Predictions of a model fitted to DFT for possibly hypothetical materials (not first-principles results).

Formula, Space group, Method, Wavelength (dip in reflectance) [nm]
BaPd2Bi2, P4/nmm, ML-r²SCAN+rVV10, 501
LaZrMn17, R3m, ML-DFT (r2SCAN), 467
Ni2Hf4Sb3O2, I4/mmm, ML-r²SCAN+rVV10, 579
La4SbAs2P, P2/m, ML-r²SCAN+rVV10, 552
Hf12Zr2Cd3C4, P63/mmc, ML-DFT (r2SCAN), 484
Rb2Sc2Bi2Te, I4/mmm, ML-r²SCAN+rVV10, 519
Nb3Ga4Co4Ge, P4/mmm, ML-DFT (r2SCAN), 507
Y3Al3Pd3Rh2Au4, P-62m, ML-DFT (r2SCAN), 496
LaNiCN, P4/nmm, ML-DFT (r2SCAN), 654
In4Ir3PdS10, C2/m, ML-r²SCAN+rVV10, 587
BaPdCuGa5, C2/m, ML-DFT (r2SCAN), 553
Ca21Mg28TiFe29Si, Immm, ML-DFT (r2SCAN), 493
Sc2AlO4, Fd-3m, ML-r²SCAN+U, 530
ScHfAu6, P-6m2, ML-DFT (r2SCAN), 448
In3Ag2Fe, P4/mmm, ML-DFT (r2SCAN), 539
MgI2Zr, P4/mmm, ML-DFT (r2SCAN), 511
Cr7In, Fmm2, ML-DFT (r2SCAN), 517
Ga2CuAu, Fm-3m, ML-DFT (r2SCAN), 588
YbIn5, I4/mmm, ML-DFT (r2SCAN), 596
SrPd2Zn, P63/mmc, ML-DFT (r2SCAN), 487
Li3Cu2O4, C2/m, ML-DFT (r2SCAN), 553
Y3RhPt2AlSn2, Amm2, ML-DFT (r2SCAN), 568
TaVB2, R-3m, ML-DFT (r2SCAN), 458
ScCuAuAl, F-43m, ML-DFT (r2SCAN), 423
YSm6, P4/nbm, ML-DFT (r2SCAN), 597
ordered YS0.2Se0.8, Immm, ML-r²SCAN+rVV10, 403
FeCr2La, Pmmm, ML-DFT (r2SCAN), 496
SrHf15ZnBi3P2, P-1, ML-DFT (r2SCAN), 479
Y3CuS2, Immm, ML-DFT (r2SCAN), 465
Zr3Y4Ga2, P-62m, ML-DFT (r2SCAN), 515
YTh2N, R-3m, ML-DFT (r2SCAN), 515
Pt3Zn, I4/mmm, ML-DFT (r2SCAN), 628